* orthorhombic InGaN2 (100) [wurtzite (11-20)] on cubic GaSb (110): ML-r²SCAN+rVV10 with HSE06 band edges valence offset (film less substrate) -1.39 eV
* amorphous Nb3Se92S5: ML-r²SCAN+rVV10 (remark: a learned potential made the glass) formation energy 0.06 eV/atom